Estimated by a model fitted to DFT

| compound | space group | system | functional | remark | result |
|---|---|---|---|---|---|
| anatase TiO2 | - | complex of substitutional P on the Ti sublattice and S at an O site | estimated HSE06 | - | binding energy of the complex formed via P_Ti(+1) + S_O(+4) → P_Ti–S_O(+5) 0.82 eV |
| corundum (Al2O3) | - | nearest-neighbor pair of a nitrogen atom occupying an oxygen site and iron replacing an aluminum atom | estimated HSE06 | - | neutral complex dissociation energy 0.58 eV |
| wurtzite ZnO | - | Ti_Zn-Mn_i pair | ML-predicted HSE06 | - | binding energy of the +2 complex 0.22 eV |
| 4H-SiC | - | interstitial F next to interstitial Mn | surrogate HSE06 | shallow levels aren't counted | depth of the +2/+1 level below the CBM 2.56 eV |
| hexagonal GaN | - | complex of Hf replacing a Ga atom and a Sn_Ga substitution | ML-predicted HSE06 | shallow levels aren't counted | +2/+1 level, VBM-referenced 3.09 eV |
| silicon | - | N_i defect as a nearest neighbour of Zn at a site normally held by Si | ML-HSE06 | shallow levels aren't counted | +1/0 level, VBM-referenced 0.28 eV |
| Si2N2O | Cmc21 | S on the N site beside C replacing an O atom | ML-HSE06 | - | binding energy (positive if they attract) (Fermi level at the valence band's top) -0.28 eV |
| α-quartz SiO2 | - | interstitial Cu next to interstitial Cu | ML-HSE06 | shallow levels aren't counted | transition level above valence band (0/-2) 7.12 eV |